Machine-learning estimates, not calculations

estimated r²SCAN+rVV10 gives I-42d CuGaSe2(103) on R-3 ZnSnF6(01-12) a work of separation (WoS) of 0.42 J m⁻². estimated r²SCAN+rVV10 gives an orthorhombic BaTiO3(100)/orthorhombic BaH2(001) junction a work of separation (WoS) of 1.47 J m⁻². estimated r²SCAN+rVV10 gives RuAl(110) on B-ended Ta2B(001) (CuAl2 structure) (remark: this method has passed no lab check, and failed one on pairs that react) an interfacial cleavage energy of 4.66 J m⁻². estimated r²SCAN+rVV10 gives an orthorhombic Ba3P4(010)/cubic ZrO2(111) junction a work of separation (WoS) of 0.73 J m⁻². estimated r²SCAN+rVV10 predicts that a hexagonal MoSe2(0001)/rhombohedral CaSnF6(01-12) junction has a work of separation (WoS) of 0.15 J m⁻². estimated r²SCAN+rVV10 gives a hexagonal PtSb(10-11)/bcc Na(110) junction a work of separation (WoS) of 1.64 J m⁻². estimated r²SCAN+rVV10 gives Pm-3n Nb3Pt(100) on Fm-3m Cu(110) a work of separation (WoS) of 3.81 J m⁻². estimated r²SCAN+rVV10 predicts that a rhombohedral NiBr2(0001)/trigonal Nd2O2Se(01-11) junction has a work of separation (WoS) of 0.37 J m⁻². estimated r²SCAN+rVV10 predicts that a fcc Ac(111)/L21 Co2MnAl(100) junction has a work of separation (WoS) of 2.94 J m⁻². estimated r²SCAN+rVV10 gives a Ti(0001) coating on TiAl-terminated Ti3AlC(001) (remark: this method has passed no lab check, and failed one on pairs that react) an interfacial cleavage energy of 3.58 J m⁻². estimated r²SCAN+rVV10 gives a tetragonal WO3(001)/orthorhombic La2TiO5(100) junction a work of separation (WoS) of 1.53 J m⁻². estimated r²SCAN+rVV10 predicts that P-42m AgIn5Se8(001) on I-42d CdGeAs2(100) has a work of separation (WoS) of 0.5 J m⁻². estimated r²SCAN+rVV10 predicts that Cmcm Fe3Al2Si4(010) on P63/mmc La(0001) has a work of separation (WoS) of 2.9 J m⁻². estimated r²SCAN+rVV10 predicts that a tetragonal Ta2B(211)/tetragonal BaNb4O6(001) junction has a work of separation (WoS) of 2.22 J m⁻². estimated r²SCAN+rVV10 gives a rhombohedral NaLuS2(10-14)/cubic ScF3(100) junction a work of separation (WoS) of 0.81 J m⁻². estimated r²SCAN+rVV10 predicts that a cubic MgAu(110)/tetragonal Mo5Si3(110) junction has a work of separation (WoS) of 2.56 J m⁻². estimated r²SCAN+rVV10 predicts that a rock-salt HoS(100)/hexagonal Mo2GaC(0001) junction has a work of separation (WoS) of 2.49 J m⁻². estimated r²SCAN+rVV10 predicts that Fd-3m YPt2(100) on P63/mmc Nb4AlC3(0001) has a work of separation (WoS) of 3.99 J m⁻². estimated r²SCAN+rVV10 predicts that an orthorhombic SrZrO3(010)/orthorhombic Pb2OClF(010) junction has a work of separation (WoS) of 0.53 J m⁻². estimated r²SCAN+rVV10 gives Fm-3m Pd(100) on P6422 TaSi2(0001) a work of separation (WoS) of 4.66 J m⁻². estimated r²SCAN+rVV10 gives F-43m BAs(110) on P63/mmc BaAgSb(0001) a work of separation (WoS) of 0.59 J m⁻². estimated r²SCAN+rVV10 predicts that R-3m PdCoO2(01-12) on Fm-3m RbCl(110) (remark: this method failed a lab check: work of separation) has a work of separation (WoS) of 0.46 J m⁻². estimated r²SCAN+rVV10 gives a Pt(001) coating on Ta-terminated TaB2(0001) (remark: this method has passed no lab check, and failed one on pairs that react) an interfacial cleavage energy of 6.79 J m⁻². estimated r²SCAN+rVV10 gives an orthorhombic Co2Si(101)/cubic YZn(100) junction a work of separation (WoS) of 3.8 J m⁻².